{"formula": "SnAu2Cd7", "sg": "I4/mmm", "xc": "ML-r2SCAN", "interband ε2 (2 eV)": 19.6}
{"formula": "RuTa2Si", "sg": "P42/n", "xc": "ML-r2SCAN", "hydrostatic bulk modulus [GPa]": 242}
{"formula": "Sn16Co3Y21La8C8", "sg": "Pmma", "xc": "ML-r2SCAN", "reflectance (633 nm) [%]": 45.9}
{"formula": "C15H13FN2O", "sg": "P21", "xc": "ML-r2SCAN+rVV10 shifted to the HSE06 gap", "refractive index at long wavelengths": 1.77}